Properties predicted by machine learning for possibly hypothetical materials (not calculations)

| Compound | Space group | Theory | Reflectance at the dip [%] |
|---|---|---|---|
| Ti4Mn3Pt | Pmmm | ML-DFT (r2SCAN) | 51.5 |